Rough figures, taken from calculations and perturbed at random.

[approximate LDA (VASP, on a learned potential's structure, mesh ang: 32)] The segregation energy per defect for the Ru (11-22) GB + S interstitial (site #1) is about -0.81 eV.
Going by approximate r2SCAN (VASP, on a learned potential's structure, cutoff ev: 450, mesh ang: 32, semicore: True), the segregation energy per defect for the Mo Σ11(332) grain boundary substitutionally co-doped with O (loose site) and S (tight site) should be -1.8 eV.
The approximate r²SCAN prediction for the segregation energy per defect of a Σ17(410) grain boundary in Cu with S for its roomy atom and S for its tight atom is -0.69 eV.
This section concerns a Σ5(210) Rh GB with S_i at site 1, whose segregation energy per defect in approximate HSE06 (VASP, on a learned potential's structure, coarse mesh) is about -2.04 eV.
This section concerns the C-segregated Σ3(112) Mo GB (3-fold cell, interstitial site 2), whose segregation energy per defect in approximate r2SCAN (VASP, on a learned potential's structure, cutoff ev: 450, mesh ang: 32, semicore: True) is -1.4 eV.
Q: What is the approximate r²SCAN segregation energy per defect for the Ru (10-13) grain boundary with substitutional S at the tight site? A: -0.9 eV.
Q: What is the approximate r²SCAN segregation energy per defect for a Σ5(310) Co GB with B_i at site 1? A: -1.99 eV.
Going by approximate r2SCAN (Ansatz, on a learned potential's structure, coarse mesh, cutoff ev: 700), the segregation energy per defect for a Σ13(510) grain boundary in Cu with C in hole 1 and O for its roomy atom and its tight atom taken out should be -1.1 eV.
The entry for a Σ5(310) Mo grain boundary with S at interstitial sites 1 and 3 records the approximate HSE06 (Ansatz, on a learned potential's structure, coarse mesh) segregation energy per defect as -2.99 eV.
In this work, the segregation energy per defect for Cu Σ3(111) with substitutional B at the expanded GB site at the approximate r2SCAN (Ansatz, relaxing) level is about 0.0 eV.
Approximate r2SCAN (VASP, on a learned potential's structure, cutoff ev: 450, mesh ang: 32, semicore: True) predicts the segregation energy per defect for a Σ13(510) grain boundary in W with Si in hole 3 to be 0.02 eV.
Evaluating the segregation energy per defect for a Σ13(510) molybdenum grain boundary containing a monovacancy at the small-volume site with approximate r2SCAN (VASP, on a learned potential's structure, cutoff ev: 450, grain ang: 15, mesh ang: 32, relaxed ang: 10, semicore: True) gives -3.1 eV.
For a Σ9(114) grain boundary in Cu with C in hole 1, the segregation energy per defect at the approximate r²SCAN level of theory is -0.42 eV.
Method: approximate r2SCAN (Ansatz, on a learned potential's structure, coarse mesh); property: segregation energy per defect; structure: the Ir Σ7(123) GB with Cl substituted at its most crowded site; value: about -2.01 eV.
Density functional theory with approximate r2SCAN (Ansatz, on a learned potential's structure, mesh ang: 32) puts the segregation energy per defect for a Σ5(210) grain boundary in Mo with C for its tight atom at -2.24 eV.
The approximate LDA (Quantum ESPRESSO, on a learned potential's structure, mesh ang: 32) data give the segregation energy per defect for a (10-11) grain boundary in Ru with S for its tight atom as about -1.32 eV.
For reference, the approximate r2SCAN (Ansatz, on a learned potential's structure, mesh ang: 32) segregation energy per defect for a Σ11(332) grain boundary in Rh with C in hole 1 is 0.15 eV.
